Surrogate-model predictions

Pnma LaGaO3(110) on Pna21 MgSiN2(010) by ML-estimated r²SCAN+rVV10 => work per unit area to separate the interface into two free surfaces 2.21 J m-2
SrPd₂ (100)/Ir₂Si (100) by ML-estimated r²SCAN+rVV10 => work per unit area to separate the interface into two free surfaces 2.99 J m-2
Fm-3m Co(100) on Fm-3m Al(100) by ML-estimated r²SCAN+rVV10 => work per unit area to separate the interface into two free surfaces 4.28 J m-2
P4/mmm TaRu(101) on C2/m Ga2O3(100) by ML-estimated r²SCAN+rVV10 (remark: this method failed a lab check: work of separation) => work per unit area to separate the interface into two free surfaces 2.01 J m-2